formula, space group, method, result
Ni6ZnP, R-3m, ML-DFT-r2SCAN, least unscreened plasma energy over polarisations 3.51 eV
Rh2MnP2, "P4/mbm, tetragonal", ML-DFT-r2SCAN, resistivity times mean free path 23.8 ×10⁻¹⁶ Ω m²
NiBi (nickel bismuthide), "P4/nmm, tetragonal", ML-r2SCAN+rVV10, lead of parallel spins over the best other order -1 meV per magnetic atom
Zr2NiZn6, P-3m1, ML-DFT-r2SCAN, mean interband ε2 from 800 to 2500 nm 46.6
Fm-3m PbS(100) on P-3m1 SrMg2As2(10-11), -, ML-r2SCAN+rVV10, interface dipole 0.38 eV
SrRhIrO6, P312, ML-DFT-r2SCAN, Debye temperature of the mean phonon frequency 672 K
YTiB2, "Amm2, orthorhombic", ML-DFT-r2SCAN, states at the Fermi level 0.511 per eV per atom
CsCa2CdI6Cl, C2/m, ML-r2SCAN+rVV10, hole density of states mass 3.30 m_e